At the ML-r2SCAN+U+rVV10 level, BaSrPuPoS3O3 (#2) shows a net magnetization of 0.115 μB per atom.
According to ML-r2SCAN, Sn5Mg3 (P4/nmm) has a net magnetization of 0.000 μB per atom.
According to ML-r2SCAN, Er4Rh3Si (#25) (remark: 4f moments left out) has a net magnetization of 0.000 μB per atom.
At the ML-r2SCAN+rVV10 level, Np2SbSe (#166) shows a net magnetization of 1.574 μB per atom.
According to ML-r2SCANh, cubic aluminium antimonide has a net magnetization of 0.000 μB per atom.
At the ML-r2SCAN level, Pd13As2 (Pbca) shows a net magnetization of 0.000 μB per atom.
According to ML-r2SCAN, ScNbO2 (I4/mmm) has a net magnetization of 0.000 μB per atom.
At the ML-r2SCAN level, Ta2NbMo2 (#12) shows a net magnetization of 0.000 μB per atom.